Neural-network predictions for real and hypothetical materials (not simulated directly).

Q: What does ML-r²SCAN+rVV10 give for monoclinic Pd2SnS6 (C2/m, No. 12)?
A: The vibrational free energy (100 K) is 41.3 meV/atom.

Q: What does ML-r2SCAN give for triclinic Cu8As7OsO16 (P1, No. 1)?
A: The lead of parallel spins over the best other order is -3 meV per magnetic atom.

Task: estimate the ML-r²SCAN+rVV10 result for monoclinic SnSb2Te6 (C2/m, No. 12).
Answer: cohesive energy with spin-orbit coupling 2.55 eV/atom

Q: What does ML-r²SCAN + spin-orbit coupling give for monoclinic Tl2CaCeSe4 (P2/m, No. 10)?
A: The valence spin splitting is 0.00 meV.